Surrogate-model predictions

diamond-cubic Ge (Fd-3m), As on Ge's site next to interstitial K | ML-estimated HSE06 | pair binding energy for As_Ge[+] + K_i[+] → (As_Ge-K_i)[2+] (> 0 is attractive) -0.27 eV
cubic BAs (F-43m), Te on As's site next to a vacancy of B | estimated HSE06 | pair binding energy for neutral defects (> 0 is attractive) 2.69 eV